## Mg2Rh3GaZn4 (P-4m2)
ML-r²SCAN results
largest principal value of ωp: 5.12 eV

## HfGa4Pd5 (P6422, No. 181)
ML-r²SCAN results
largest principal value of ωp: 4.00 eV

## Y12Zn10Co6Ag5 (P2/m, No. 10)
ML-r²SCAN results
largest principal value of ωp: 2.97 eV

## CuSc2Te4 (P3m1, No. 156)
ML-r2SCAN+rVV10 results
largest principal value of ωp: 2.98 eV

## Y2NbGe3 (P3m1, No. 156)
ML-r²SCAN results
largest principal value of ωp: 2.80 eV

## V3Zr2Sn3 (P63/mcm, No. 193)
ML-r²SCAN results
largest principal value of ωp: 2.00 eV

## Zn2Ga6Ge7Ru6Au18 (C2/m, No. 12)
ML-r²SCAN results
largest principal value of ωp: 4.56 eV

## SnRuCu (Imma, No. 74)
ML-r²SCAN results
largest principal value of ωp: 4.58 eV